# Machine-learning estimates for materials that may not exist (not calculations)

[ML-HSE06] AgCuCdSiSe4 [I-4], Sr on Ag's site (remark: further charges may be stable): transition level above valence band (+1/0) = 1.37 eV
[ML-HSE06] orthorhombic MgHg2S3 [Imm2], Al-for-Mg substitution (AlMg) (remark: further charges may be stable): transition level above valence band (+1/0) = 1.54 eV